Throughout this document, values are a machine-learned model's estimates of what the named functional would produce, not calculations or measurements. Some random noise has been added.

Checked the ML-predicted r²SCAN dopant segregation energy (positive if the dopant prefers the semiconductor interior to every interface site) for the Pd_i defect at the Ge (100) face beneath a layer of ScPd₂Ga (remark: an idealized interface) and got about -2.18 eV.
The ML-predicted r²SCAN result for the segregation energy (negative when the best interface site is more stable than a site inside the semiconductor) of As on a host lattice site at the interface of HfAl₃ on Ge (110) (remark: an idealized interface) is about -1.1 eV.
For Cd on In's site next to Mg on In's site in zinc-blende InP (F-43m), ML-predicted HSE06 gives the E_bind for neutral defects (positive means attraction) as about 0.3 eV.
In ML-predicted r²SCAN, the minimum segregation energy (interface minus semiconductor interior, at the most favourable site) associated with the Sr₅Ge₃/Ge (110) interface with Ag at an interstitial site (remark: an idealized interface) is -1.8 eV.
Next is an Au–Cu defect pair (Au_i–Cu_i) in diamond cubic elemental silicon, where ML-predicted HSE06 puts the pair binding energy (energy released on pairing) for neutral pair from neutral constituents at about 0.8 eV.
Result for a selenium–yttrium defect pair (Se(Te)–Y(Cd)) in cubic CdTe, ML-predicted HSE06 level, binding energy of the complex (neutral pair from neutral constituents, positive means attraction): 0.59 eV.
Entry for the W (110)/Ni₂Si (210) (Co2Si type) stack with a sheet density of 5.6e14 Cl atoms per cm² between the layers (remark: not checked against measurements): ML-predicted r²SCAN interfacial work of separation = 0.1 J m⁻².
System: a N–Pt defect pair (N_i–Pt_i) in zinc-blende ZnSe; functional: ML-predicted HSE06; pair binding energy (neutral defects, > 0 is attractive): 2.16 eV.
When the Bi (0001)-on-Ta₂Si (101) (CuAl2 type) interface carrying Mn impurities at 7.4e14 cm⁻² (remark: not checked against measurements) is treated with ML-predicted r²SCAN, the impurity-modified work of separation is 1.9 J m⁻².
Evaluating the binding energy of the added interstitial for interstitial Cr bound to a dopant-vacancy complex of composition S2V in diamond cubic silicon (Fd-3m) (remark: all defects neutral) with ML-predicted HSE06 gives 1.8 eV.
The short answer is that the ML-predicted r²SCAN+rVV10 work of separation (relaxed separated slabs minus the joined interface, per unit area, with the impurity on its preferred side) for Ni (001) in contact with HfO₂ (001) (baddeleyite structure) across an interface containing 11.4 atoms of P per square nanometre (remark: this method failed a lab check: a work of adhesion's change between two substrates) is 0.89 J m⁻².
We report the ML-predicted HSE06 binding energy (positive = bound) for neutral defects for the Oᵢ–O_Si pair in zinc-blende Si₀.₅Ge₀.₅ (alloy with ordered site occupancy) as 1.75 eV.
If ML-predicted HSE06 is used for the oxygen-sulfur pair (O(i)–S(Si)) in diamond cubic Si (Fd-3m, cubic), the resulting complex binding energy for neutral pair from neutral constituents (energy released on pairing) is 0.7 eV.
For iron at the gallium position neighboring molybdenum at an interstitial site in zincblende gallium(III) antimonide, ML-predicted HSE06 gives the pair binding energy (> 0 is attractive) for neutral pair from neutral constituents as 1.70 eV.
